Machine-learning estimates, not calculations

We ran ML-estimated HSE06 on the P(Se)–B(W) pair in 2H-WSe2 in P6_3/mmc and found that its E_bind (B(W)[0] + P(Se)[-] ⇌ (B(W)-P(Se))[-], positive = bound) is 0.32 eV. When the Cu(i)–Ga(B) pair in h-BN in P6_3/mmc is calculated with estimated HSE06, the E_bind (Ga(B)[0] + Cu(i)[-] ⇌ (Ga(B)-Cu(i))[-], positive = bound) is 2.18 eV. We ran ML-HSE06 on the Be(i)–Si(C) pair in C in Fd-3m and found that its E_bind (Si(C)[0] + Be(i)[+] ⇌ (Si(C)-Be(i))[+], positive = bound) is -0.11 eV. When the Sr(Si)–Ag(Si) pair in zinc-blende SiGe in F-43m (ordered alloy) is calculated with ML-HSE06, the E_bind (Ag(Si)[-] + Sr(Si)[0] ⇌ (Ag(Si)-Sr(Si))[-], positive = bound) is 0.57 eV. We ran ML-HSE06 on the C(i)–Ta(Hf) pair in HfZrO4 in Pc (ordered alloy) and found that its E_bind (neutral pair from neutral constituents, positive = bound) is 1.61 eV. When the Sc(Si)–Cl(C) pair in 4H-SiC is calculated with surrogate HSE06, the E_bind (Cl(C)[+] + Sc(Si)[-] ⇌ (Cl(C)-Sc(Si))[0], positive = bound) is 1.4 eV. When the V(Ga)–Al(Ga) pair in GaAs is calculated with ML-HSE06, the E_bind (Al(Ga)[0] + V(Ga)[3-] ⇌ (Al(Ga)-V(Ga))[3-], positive = bound) is 0.03 eV. We ran ML-predicted HSE06 on the Fe(i)–La(Hf) pair in HfO2 in Pca2_1 and found that its E_bind (La(Hf)[-] + Fe(i)[3+] ⇌ (La(Hf)-Fe(i))[2+], positive = bound) is 0.81 eV.